Estimated by a model fitted to DFT

1. Ca1 F2 [Fm3̄m], defect pair of a sulfur substitutional on fluorine and a hydrogen interstitial defect (S_F–Hᵢ): surrogate HSE06 (remark: shallow levels aren't counted) (2+/+) CTL above the VBM 2.96 eV
2. cubic Sc₂O₃ [Ia3̄], defect pair of a zinc substitutional on scandium and a fluorine interstitial defect (Zn_Sc–Fᵢ): ML-HSE06 (remark: shallow levels aren't counted) (−/2−) CTL above the VBM 1.75 eV
3. Ga1 In1 O4 Zn1 [P2/m], defect pair of a tantalum substitutional on gallium and a vanadium interstitial defect, ordered alloy: ML-estimated HSE06 E_b (positive = bound) for Ta_Ga²⁺ + vanadiumᵢ⁰ + e⁻ ⇌ (Ta_Ga-vanadiumᵢ)⁺ 0.51 eV
4. O1 Zn1, palladium hopping between interstitial positions, 3+ charge state: estimated r²SCAN migration barrier 0.93 eV